Estimated by a model fitted to DFT

## 4H-SiC (space group P63mc), single N atom replacing C directly beside Li at an interstitial site
ML-estimated HSE06 results
E_B (neutral): 1.25 eV

## wurtzite ZnO (space group P63mc), complex of P substituting for O and P on the O site
ML-HSE06 results
pair binding energy (P_O(-1) + P_O(-1) → P_O–P_O(-2)): -0.17 eV